Output of a DFT surrogate (not calculations).

According to ML-r²SCAN with HSE06 band edges, 4H-SiC(000-1) covered by W5Si3 (remark: this method failed a lab check) has an n-SBH of 1.45 eV.
At the ML-r²SCAN level, Mg12PdBa4 in Im-3m, #229 shows a shear modulus of 13.5 GPa.